According to ML-DFT (r2SCAN), the Ba₃Li₃Zr₄Al₃Ge₂N₁₄ (112̄0) surface (#146) has an E_vac − E_VBM of 3.2 eV.

According to an ML model of the study of a defect (r2SCAN, against HSE06's band edges), the Pr_Sn defect in Be₂SnSiAs₄ (#82) (remark: further charges may be stable) has an E_form (mid-gap Fermi level, growth conditions favoring the defect) of 2.6 eV.

At the ML-DFT (r2SCAN) level, amorphous boron barium aluminum oxide (Ba/(B+Ba+Al) = 0.3, Al/(B+Ba+Al) = 0.15) (remark: a learned potential made the glass) shows a static relative permittivity εr of 8.

At the ML-DFT (r2SCAN) level, Ti with Na in solid solution (600 K) shows a free energy of grain boundary segregation of -0.3 eV.

At the ML-DFT (r2SCAN) level, a WP₂/InAlP₂ (110) Schottky contact shows an energy per unit interface area of 1.5 J m-2.

At the ML-r2SCAN+rVV10 level, amorphous As60S40 (remark: a learned potential made the glass) shows a dens. of 3.6 g/cm^3.

According to ML-DFT (r2SCAN), a ZrRu₂/GaN (101̄0) Schottky contact has an energy per unit interface area of 0.9 J m-2.

According to ML-r2SCAN with HSE06's shift, amorphous AlSrCaON (26.9 at.% Al, 11.2 at.% Sr, 6.7 at.% Ca, 48.5 at.% O and 6.6 at.% N) (remark: a learned potential made the glass; this method failed a lab check) has a predicted optical band gap (Tauc) of 4.5 eV.

At the ML-r2SCAN+rVV10 level, the AlSb (110) (F4̄3m)/TaN (100) (Fm3̄m) interface (remark: this method failed a lab check) shows a work of separation per unit area of 1.2 J m-2.

According to ML-r2SCAN with HSE06 band edges, Al on Mg's site in Mg2TeS (I-42d) (remark: further charges may be stable) has a (0/-1) charge transition level above the VBM of 3.1 eV.

According to ML-r2SCAN+rVV10, 1L SnS₂ supported on TiS₂ has a rigid work of separation of 0.2 J m-2.

According to ML-DFT (r2SCAN), the (001) surface of NaPd3Hg5 (P4/nmm) has an E_vac − EF of 3.2 eV.

According to ML-DFT (r2SCAN), the V_Sm⁰ defect in intermetallic Ti₃Sm (#123) (samarium chemical potential at its upper limit) has a formation energy E_f of 2.1 eV.

According to ML-HSE06+D3, Mg3OsBr8 (P63mc) has a predicted energy gap of 3.2 eV.

According to ML-r2SCAN+rVV10, BL CdGa₄N₂H₄Cl₂ (remark: this method failed a lab check) has a separation energy per unit area of 0.30 J m-2.

According to ML-DFT (r2SCAN), the sodium lithium gallium chloride Na₄Li₂Ga₃Cl₁₅ (#1) has an electronic contribution to the dielectric constant from r2SCAN of 2.6.

According to ML-r2SCAN+rVV10, Ge₁₇H₁₉Co (#4) has a predicted energy gap of 1.2 eV.

According to ML-hybrid DFT (HSE06), the S_P defect in tribasic barium phosphate (#166) (remark: further charges may be stable) has a (+1/0) charge transition level above the VBM of 4.8 eV.

At the ML-DFT (r2SCAN) level, a (110)-oriented surface of magnesium hafnium oxide Mg₂Hf₃O₈ (#212) shows an E_vac − E_VBM of 6.7 eV.

At the ML-DFT (r2SCAN) level, the beryllium zirconium chloride BeZr₆Cl₁₂ (#148) (remark: without LO-TO splitting) shows a highest optical phonon frequency at Γ of 660 cm^-1.

At the ML-r2SCAN+rVV10 level, CaLaGe (P63/mmc) shows a formation energy per atom of -0.7 eV per atom.

At the ML-r2SCAN+rVV10 with HSE06 band edges level, 1L PdSe₂ supported on NiTe₂ (remark: this method failed a lab check) shows an n-type SBH of 0.9 eV.

At the ML-r2SCAN+U level, Fe₃LiSn₂(PO₄)₆ (#146) shows a hole effective mass of 5 m0.

According to ML-DFT (r2SCAN), the sodium zirconium zinc bromide Na₂Zr₂ZnBr₈ (#2) has a predicted energy gap of 0.9 eV.